Surrogate-model predictions

{"compound": "monoclinic HfO2", "system": "Br atom occupying an O lattice site next to Mn in an interstitial position", "method": "ML-HSE06", "remark": "shallow levels aren't counted", "transition level above valence band (+1/0) [eV]": 4.08}